| Compound | Space group | Case | Functional | Remark | Result |
|---|---|---|---|---|---|
| Al (111)/Li3PO4 (110) (lithiophosphate structure) | - | - | ML-r2SCAN+rVV10 with HSE06 band edges | - | n-type Schottky barrier 3.84 eV |
| α-Li3BN2 | - | (110) surface plane | ML-r2SCAN | - | specific surface energy 0.70 J/m2 |
| RbLuGeS3 | P312 | at 300 K | ML-r2SCAN+rVV10 | - | lattice contribution to thermal conductivity in the isotopically pure limit 1.80 W/(m·K) |
| amorphous Sb24S48Se28 | - | - | ML-r2SCAN+D3 | a learned potential made the glass | estimated energy gap excluding band tails 1.21 eV |